Approximate values: calculated results with some random noise added.

The approximate DFT (r2SCAN) prediction for the energy of segregation from the germanium interior to the interface of Sb in place of Ge at the interface of GaAs on Ge(110) (1.46×10¹⁴ per cm²) is -0.1 eV.
Within the approximate r2SCAN+rVV10 with HSE06 band edges approximation, the barrier height for holes going from CuCl to SnSe$_{2}$ for F-43m CuCl(111)A on P-3m1 SnSe2(0001) takes the value -0.68 eV.
Question: For Ti$_{\mathrm{Al}}$-C$_{\mathrm{N}}$ in 2H-AlN, what is the binding energy of the complex ((C$_{\mathrm{N}}$–Ti$_{\mathrm{Al}}$)$^{-1}$ formed from C$_{\mathrm{N}}^{-1}$ + Ti$_{\mathrm{Al}}^{0}$, positive = bound) in approximate hybrid DFT (HSE06)? Answer: 0.22 eV.
If you need the barrier height for electrons going from CdBr$_{2}$ to SnO for SnO on CdBr2, approximate r2SCAN+rVV10 with HSE06 band edges gives about 1.41 eV.
For reference, the approximate hybrid DFT (HSE06) binding energy of the complex (neutral pair from neutral constituents, positive = bound) for Si$_{\mathrm{Ga}}$-Fe$_{\mathrm{Ga}}$ in monoclinic Ga$_{2}$O$_{3}$ is 1.27 eV.
[approximate r2SCAN+rVV10 with HSE06 band edges] The barrier height for holes going from WSi$_{2}$N$_{4}$ to WTe$_{2}$ for monolayer tungsten ditelluride stacked on monolayer WSi$_{2}$N$_{4}$ (remark: this method failed a lab check: barrier for holes) is -0.7 eV.
In the approximate r2SCAN+rVV10 with HSE06 band edges description of monolayer hafnium diselenide stacked on monolayer PtTeSe, the barrier height for electrons going from PtTeSe to HfSe$_{2}$ is about 0.00 eV.
This section concerns H$_{\mathrm{i}}$-Vac$_{\mathrm{B}}$ in BN (F$\bar{4}$3m, no. 216), whose binding energy of the complex (neutral pair from neutral constituents, positive = bound) in approximate hybrid DFT (HSE06) is 7.39 eV.
Going by approximate r2SCAN+rVV10 with HSE06 band edges, the barrier height for electrons going from TiNBr to PtSe$_{2}$ for PtSe2 on TiNBr should be 1.6 eV.
For monolayer HfSSe stacked on monolayer PtTeS (remark: this method failed a lab check: barrier for holes), the approximate r2SCAN+rVV10 with HSE06 band edges barrier height for holes going from PtTeS to HfSSe is -0.95 eV.
According to approximate DFT (r2SCAN), the segregation energy normalized by the number of defects for a Ru (21$\bar{3}$0) grain boundary with O at interstitial site 1 and C at interstitial site 2 equals -1.9 eV.
When F$_{\mathrm{i}}$-C$_{\mathrm{Ge}}$ in diamond-cubic Ge is treated with approximate DFT (r2SCAN), the binding energy of the complex ((C$_{\mathrm{Ge}}$–F$_{\mathrm{i}}$)$^{+1}$ formed from C$_{\mathrm{Ge}}^{0}$ + F$_{\mathrm{i}}^{+1}$, positive = bound) is 0.4 eV.
The barrier height for electrons going from ThSiO$_{4}$ to Sr$_{2}$Si obtained with approximate r2SCAN+rVV10 with HSE06 band edges for orthorhombic distrontium silicide (100)/tetragonal thorium silicate (110) is about -0.7 eV.
As for diffusion of Ga-site Fe via Ga vacancies in GaN (gallium nitride) (P6$_{3}$mc, no. 186, wurtzite, -3 charge state, unpaired electrons: 5), the highest solute-jump saddle-point energy E$_{sp}$ with approximate DFT (r2SCAN) comes out at about 1.4 eV.
What does approximate PBE0 give for the binding energy of the complex ((Ca$_{\mathrm{Ga}}$–Vac$_{\mathrm{O}}$)$^{+2}$ formed from Ca$_{\mathrm{Ga}}^{0}$ + Vac$_{\mathrm{O}}^{+2}$, positive = bound) of Vac$_{\mathrm{O}}$-Ca$_{\mathrm{Ga}}$ in β-Ga$_{2}$O$_{3}$? about 0.89 eV.
